Machine-learning estimates, not calculations

Compound  Functional  Remark  Result
P63/mcm Zr5Si3(0001) on P-3m1 Nd2O2Se(0001)  estimated r2SCAN+rVV10  this method failed a lab check: work of separation  work per unit area to separate the interface into two free surfaces 1.8 J/m^2
anti-ThCr2Si2-type Gd₂BiO₂(001) deposited on cubic AuZn(100)  estimated r2SCAN+rVV10  -  work per unit area to separate the interface into two free surfaces 2.4 J/m^2
Ru(0001) on SiO2(111) (α-cristobalite structure)  estimated r2SCAN+rVV10  this method failed a lab check: a work of adhesion's change between two substrates  reversible work per unit area to separate the interface into two free surfaces 1 J/m^2
fcc Pb(111) deposited on cubic K₂PdCl₆(111)  estimated r2SCAN+rVV10  this method failed a lab check: work of separation  work per unit area to separate the interface into two free surfaces 0.7 J/m^2
Zr(0001)/LiCl(110) interface  estimated r2SCAN+rVV10  this method failed a lab check: a work of adhesion's change between two substrates  reversible work per unit area to separate the interface into two free surfaces 0.9 J/m^2
tetragonal NbAs(001) deposited on β′-TaRu(101)  estimated r2SCAN+rVV10  -  work per unit area to separate the interface into two free surfaces 4.6 J/m^2
MAX-phase V₂GaC(0001) deposited on bcc Li(100)  estimated r2SCAN+rVV10  -  work per unit area to separate the interface into two free surfaces 2.1 J/m^2
Ni(001)/HfSi(111) interface  estimated r2SCAN+rVV10  this method has passed no lab check, and failed one on pairs that react  reversible work per unit area to separate the interface into two free surfaces 4.5 J/m^2
perovskite LaLuO₃(100) deposited on tetragonal BaSrTi₂O₆(100) [perovskite (110)]  estimated r2SCAN+rVV10  -  work per unit area to separate the interface into two free surfaces 2.7 J/m^2
tetragonal Mn₂Au(001) deposited on half-Heusler DyNiSb(110)  estimated r2SCAN+rVV10  this method failed a lab check: work of separation  work per unit area to separate the interface into two free surfaces 2.5 J/m^2
orthorhombic Pd₃B(001) deposited on cubic Si(110)  estimated r2SCAN+rVV10  this method failed a lab check: work of separation  work per unit area to separate the interface into two free surfaces 3.2 J/m^2
CsCl-type NdCd(111) deposited on trigonal Hf₂N₂S(0001)  estimated r2SCAN+rVV10  this method failed a lab check: work of separation  work per unit area to separate the interface into two free surfaces 1.7 J/m^2